Output of a DFT surrogate for known or invented materials

ML-r²SCAN run on a-ZrO2 with a crystalline WZrN2 overlayer (remark: a learned potential made the glass; this method failed a lab check) finished: WF_eff = 4.16 eV